Estimates, from a fitted model

Columns: ML-estimated C_13 [GPa]; ML-estimated Debye temperature θ_D [kelvins]
NaY0.9In0.1F4 43.1 387
Eu₁₅B₁₉ 18.6 300
Ba₇Pt₃O₁₀ 58 281
Mg2PbO4 90 440
BaF5IZr 19.3 210
CaZn(CO₃)₂ (space group R3̄, rhombohedral) 67 516
Te₆IrO₈ (space group P6₃mc, hexagonal) 26.8 243
CaCuC₂O₆ 55 477